Substitutional P on the S site in SrGa$_{2}$S$_{4}$ [#66] was studied in ML-DD-RSH-CAM (remark: further charges may be stable), where its transition level ε(+1/0) measured from the VBM equals 1.46 eV.
Sb on the Sn site in Na$_{8}$SnSb$_{4}$ [#227] was studied in ML-r2SCAN+rVV10 with HSE06 band edges (remark: further charges may be stable), where its transition level ε(+1/0) measured from the VBM equals 0.59 eV.